junction between lead hafnate and bismuth scandate grown on KTa0.75Nb0.25O3(001) | an ML model of a dielectric-dependent hybrid + SOC (remark: this method failed a lab check) | electron barrier from the first layer into the second: 0.6 eV
junction between lead hafnate and PbZr0.75Sn0.25O3 grown on Ba0.5Pb0.5SnO3(001) | an ML model of a dielectric-dependent hybrid + SOC (remark: this method failed a lab check) | electron barrier from the first layer into the second: 0.0 eV
junction between Ba0.5Pb0.5Zr0.5Ti0.5O3 and potassium tantalate grown on BiScO3(001) | an ML model of a dielectric-dependent hybrid + SOC (remark: this method failed a lab check) | electron barrier from the first layer into the second: -0.5 eV
β-Al0.25Ga1.75O3/β-Al1.25In0.25Ga0.5O3 on β-Al0.75Ga1.25O3(010) | an ML model of a dielectric-dependent hybrid + SOC (remark: this method failed a lab check) | electron barrier from the first layer into the second: 0.5 eV